Approximate values from a learned model for materials that may not exist (not calculations).

ML-r²SCAN gives Cu2ZnZr3 (space group P4/mmm) a density of states at the Fermi level of 0.65 per eV per atom. ML-r²SCAN gives Na7HfMo10C8 (space group Pm) a density of states at the Fermi level of 0.371 per eV per atom. ML-r²SCAN predicts that CsCu3S2Se (space group P42/mmc) has a density of states at the Fermi level of 0.594 per eV per atom. ML-r²SCAN predicts that B12Ni3Sc4SnY4 (space group R-3) has a density of states at the Fermi level of 0.331 per eV per atom. ML-r²SCAN predicts that Ba2Cu2Zn15 (space group R-3m) has a density of states at the Fermi level of 0.374 per eV per atom. ML-GGA-PBEsol gives ErGe3Zn2 (space group P6/mmm) a density of states at the Fermi level of 0.302 per eV per atom. ML-r²SCAN predicts that MnPd9Ti2 (space group P4/mmm) has a density of states at the Fermi level of 0.431 per eV per atom. ML-r²SCAN gives Si2W2Y (space group I4/mmm) a density of states at the Fermi level of 0.471 per eV per atom.